A machine-learned model estimated all of the following values to approximate the stated functional; they are not calculations or measurements. Some random noise has been added.

With the estimated HSE06 functional, the binding energy (neutral pair relative to its separate neutral parts, positive if bound) for the Mo interstitial and an extra Cr atom between lattice sites in adjacent positions in the orthorhombic Si2N2O lattice works out to 3.67 eV.
For zircon, ZrSiO4 with a vacancy on the O sublattice sitting right next to substitutional F on the O site, the complex binding energy (sum of the two neutral formation energies minus that of the neutral pair) expected from estimated HSE06 is 1.0 eV.
This section concerns a defect pair in zinc-blende CdTe with one Sc atom in place of a host Cd atom next to a vacancy on the Cd sublattice, whose complex binding energy (sum of the two neutral formation energies minus that of the neutral pair) in estimated HSE06 is 1.1 eV.
Using estimated HSE06, we find that the neutral binding energy (referenced to the two isolated neutral defects, positive if pairing is favoured) for substitutional F on the S site next to an adsorbed O atom in monolayer WS2 is 2.3 eV.
With exchange and correlation described by estimated HSE06, the binding energy (neutral pair relative to its separate neutral parts, positive if bound) for the nearest-neighbour pair of one As atom in place of a host Zn atom and substitutional Ge on the Zn site in zinc-blende ZnTe is 0.89 eV.
Using estimated HSE06, we find that the pair binding energy (energy of the isolated neutral defects minus that of the neutral pair) for the nearest-neighbour configuration of interstitial N and one F atom in an interstitial position in rock-salt MgO is 1.1 eV.
With exchange and correlation described by estimated HSE06, the defect-defect binding energy for one Br atom in place of a host Se atom and In on the W sublattice side by side in monolayer WSe2 (remark: all defects neutral) is 2.32 eV.
